Compound & Symmetry & System & Theory & Remark & Result \\
\hline
β-gallia-structured Ga$_2$O$_3$ (010)/Ca (001) interface & - & - & ML-r2SCAN+rVV10 & this method failed a lab check & work of separation 2.70 J/m² \\
NbV2O6 & P1 & - & ML-HSE06 hybrid DFT & - & estimated energy gap 2.23 eV \\
EuLiO$_2$ & Pnma & Li on the Eu site & ML-r2SCAN with HSE06 band edges & further charges may be stable & (+1/0) thermodynamic transition level above the valence band edge 0.74 eV \\
NaBiW$_2$O$_8$ (sodium bismuth double tungstate) & P2$_1$ & - & ML-r2SCANh & - & static k value 25.4 \\
ScPt on amorphous ZrO2 & - & - & ML-r2SCAN meta-GGA & a learned potential made the glass & unrelaxed work of adhesion 3.34 J/m² \\
Mg3Fe4Ir6O18 & I-4m2 & - & ML-HSE06 hybrid DFT & - & ΔE$_f$ -1.42 eV per atom \\
amorphous Sb19Te55S26 & - & - & ML-r2SCAN+rVV10 & a learned potential made the glass & Young modulus 19.8 GPa \\
Al$_4$Co$_5$Ge & R-3m & (02-21) surface plane & ML-r2SCAN meta-GGA & - & WF 4.50 eV \\
CoP$_2$ (cobalt diphosphide) & I4/mcm & - & ML-r2SCAN meta-GGA & - & mean linear CTE at 300 K 8.2 10⁻⁶/K \\
RhGa$_2$CuS$_5$ & P1 & - & ML-r2SCAN+rVV10 & - & hole effective mass 1.39 m₀ \\
BeCu$_2$SiTe$_4$ & I-42m & Li atom occupying a Be lattice site & ML-HSE06 hybrid DFT & further charges may be stable & (0/-1) thermodynamic transition level above the valence band edge 0.03 eV \\
amorphous Nb0.7Zr0.3O2.35 on monolayer WS2 & - & - & ML-r2SCAN with hybrid band edges & a learned potential made the glass; this method failed a lab check & electron injection barrier 0.20 eV \\